Formula, Symmetry, System, Functional, Remark, Result
CuBS₂(110) [I-42d] with an aluminum carbide (0001) [R-3m] overlayer, -, -, ML-r2SCAN+rVV10, this method failed a lab check, work of interfacial separation 0.43 J/m^2
germanium telluride (11-20) [R3m] with a cobalt disilicide (111) [Fm-3m] overlayer, -, -, ML-r2SCAN+rVV10, this method failed a lab check, work of interfacial separation 1.16 J/m^2
Pd₂Pt₈Ge, "C2/m, no. 12", -, ML-PBEsol + SOC, -, bulk resistivity at room temperature 48 uOhm cm
(110)-oriented NbPTe₃Se surface, "P2, no. 3", -, ML-r2SCAN+rVV10, -, surface formation energy 0.28 J/m^2
Zn8Cd4Te3S9, P1, (101) surface, ML-r2SCAN, -, valence band maximum below the vacuum level 5.96 eV
gallium nitride channel with a Dy₀.₉Ti₀.₁O₁.₅₅ dielectric, -, -, ML-r2SCAN with hybrid band edges, a learned potential made the glass; this method failed a lab check; 4f levels left out, ΔE_c (barrier for electrons) 1.44 eV
ScHf₁₁N₁₂S₆, "P31m, no. 157", -, ML-r2SCAN, -, shear modulus 64 GPa
C₁₄H₁₂ClNO₂, "P-1, no. 2", temp. 300 K, ML-r2SCAN, -, lattice contribution to thermal conductivity in the isotopically pure limit 1.51 W/m-K
amorphous SiO₂/HfO₂ stack with an oxide layer whose cations are 75% tin and 25% titanium, -, -, ML-r2SCAN, a learned potential made the glass; this method failed a lab check; the HfO2 is largely crystalline, V_t shift -0.071 V
Cu₃Se₂ deposited on aluminum phosphide (110), -, -, ML-r2SCAN, -, interfacial energy per unit area (γ_int) 0.57 J/m^2
Nd₃PbN, "Pm-3m, no. 221", -, ML-r2SCAN+rVV10, -, plasma frequency ω_p 4.15 eV
MgNb3O6, P6322, -, ML-r2SCAN, -, plasma frequency ω_p 1.77 eV